Machine-learning estimates for possibly hypothetical materials (not calculations).

crystal, space group, system, theory, surface energy per unit area [J m-2]
copper nitride (CuN), "Cmc21, no. 36", (110) face, ML-DFT (r2SCAN), 0.6
scandium tantalum tungsten carbide (ScTaW2C4), "Pnnm, no. 58", (010) face, ML-r2SCAN+rVV10, 3.2
Nb6Al2Fe7 intermetallic, "R3m, no. 160", (11-20) face, ML-DFT (r2SCAN), 2.6
BaSbS3, P1, (010) surface, ML-DFT (r2SCAN), 0.3